Within ML-r2SCAN, averaged at 300 K, over all directions, Ge9O17 (P31) is found to have a direction-averaged hole mass of 5 m0.